Estimates for ideal, clean interfaces

* film of CsCl(100) [Pm-3m] on Li<sub>2</sub>O(111) [Fm-3m]: surrogate r2SCAN+rVV10 interfacial work of separation 0.26 J m⁻²
* film of LaBi(100) [Fm-3m] on Ba<sub>3</sub>SiO<sub>5</sub>(001) [I4/mcm]: surrogate r2SCAN+rVV10 (remark: this method failed a lab check: work of separation) interfacial work of separation 0.73 J m⁻²
* Pnnm FeAs2(010) on I-42d CuAlSe2(103): surrogate r2SCAN+rVV10 interfacial work of separation 0.77 J m⁻²
* film of Nb<sub>2</sub>AlC(0001) [P6<sub>3</sub>/mmc] on Sc<sub>2</sub>C(01-11) [P-3m1]: surrogate r2SCAN+rVV10 interfacial work of separation 3.53 J m⁻²
* film of Y<sub>3</sub>Ge<sub>5</sub>(001) [Fdd2] on PdAs<sub>2</sub>(110) [Pa-3]: surrogate r2SCAN+rVV10 interfacial work of separation 1.89 J m⁻²
* film of BaNb<sub>4</sub>O<sub>6</sub>(001) [P4/mmm] on PtS<sub>2</sub>(0001) [P-3m1]: surrogate r2SCAN+rVV10 (remark: this method failed a lab check: work of separation) interfacial work of separation 0.99 J m⁻²
* film of RbLuS<sub>2</sub>(0001) [R-3m] on CaO(100) [Fm-3m]: surrogate r2SCAN+rVV10 interfacial work of separation 0.16 J m⁻²
* film of BeSe(100) [F-43m] on ScAlN<sub>2</sub>(010) [Pmc2<sub>1</sub>] [wurtzite (10-10)]: surrogate r2SCAN+rVV10 interfacial work of separation 2.57 J m⁻²